All values below are estimates from a machine-learned model of what the named method would give, not calculations or measurements. Some random noise has been added.

Note that the ML-estimated hybrid DFT (HSE06) E_bind for neutral pair from neutral constituents (energy cost of separating the pair) for the Sc-Cl pair (Scᵢ–Clᵢ) in rutile GeO₂ (P4₂/mnm) is about 2.8 eV.
[ML-estimated hybrid DFT (HSE06)] The Eb (neutral defects, positive = bound) for the complex formed by substitutional Ba on the Y site and interstitial Mn in cubic O3Y2 is 4.3 eV.
For a system consisting of Ga on a host lattice site at the junction of Ni3Ge and Si(111) (remark: an idealized interface), the ML-estimated DFT (r2SCAN) energy of segregation (dopant at the optimal interface site minus dopant in the semiconductor) is about -0.3 eV.
Going by ML-estimated r2SCAN+rVV10, the separation energy per unit area (after relaxation, impurity kept on the side that minimizes the energy) for In(101)/Sr-terminated SrVO3(001) with Mn at 3/4 monolayer coverage between film and substrate (remark: this method has passed no lab check, and failed one on pairs that react) should be 0.7 J m⁻².
The interstitial binding energy (relative to the existing neutral cluster and a distant neutral interstitial, positive if bound) for the Pt interstitial held at the dopant-decorated vacancy InV in diamond-cubic Ge (Fd-3m), according to ML-estimated hybrid DFT (HSE06), is 3.2 eV.
The ML-estimated hybrid DFT (HSE06) number for the binding energy of the complex for neutral pair from neutral constituents (positive means attraction) of the (C_i + H_i) complex in tetragonal SnO is 1.5 eV.
The ML-estimated DFT (r2SCAN) data give the bulk-to-interface transfer energy (dopant energy at the best interface site minus that in the semiconductor) for the In_Si substitutional defect at an interface site in the YPt2/Si(110) stack (remark: an idealized interface) as -1.4 eV.
